Estimates, from a fitted model

For each compound: ML-estimated incompressibility [GPa]; ML-estimated rigidity [GPa]; ML-estimated atomic volume Ω [Å³/atom]
ZrNbAlC: 162 110 15.45
CuHoSeO: 95 40 16.32
Ba$_2$ZnTeO$_6$: 134 58 13.65
Ti$_3$N: 165 80 13.76
Sn$_{0.873}$Nb$_3$Si$_{0.027}$: 161 42 18.41
Al2(MnC)3: 154 90 10.53
CsCuF$_3$: 30.2 16 16.98
LaN$_2$: 123 64 14.38
calcium fluoride hydride: 62 39 13.22
BaSr$_2$Te$_2$: 29.4 16 39.5
Tl$_{0.06}$Cd$_{0.94}$: 47.6 18 22.2
Sn$_{0.98}$Ge$_{0.02}$S (Pnma): 35.5 21 24.4
Cu$_3$N$_{0.96}$Cl$_{0.04}$O$_{0.396}$: 110 27 12.81
RuBi2: 87 40 23.9
YFe$_4$N$_{12}$: 101 57 11.14
Ba$_{11}$Os$_4$O$_{24}$: 95 36 16.00
Ni0.05Pd0.95: 194 49 14.67
Cs$_{0.85}$Na$_{0.15}$N$_3$: 17.7 8 20.4
Sn$_{0.6}$Sb$_{0.4}$: 44.1 23 28.6
HgSe$_{0.3}$S$_{0.7}$ (F-43m): 59 16 26.0
Cu$_6$Zn$_2$Hg: 121 38 13.18
Li$_4$Mg(NCs$_2$)$_6$: 17.0 6.2 31.3
Ir$_{0.66}$Re$_{0.34}$ (P6$_3$/mmc): 365 230 14.16
CrNiGe: 141 56 12.80
SmSiTl: 67 38 23.6
Mo(WO$_4$)$_2$: 115 54 14.56
Cr$_{0.539}$Mo$_3$Te$_{3.85}$Zr$_{0.15}$ (P6$_3$/m): 47.1 23 24.1
Na$_3$O: 21.9 9 22.1
B$_6$S: 180 190 8.77
SrNi$_3$O$_4$: 136 68 11.38
Al$_2$CdLu: 77 49 19.91